copper cadmium germanium selenide (I-42m) | ML-HSE06 with spin–orbit coupling | effective mass of a hole (m*h) 0.64 m0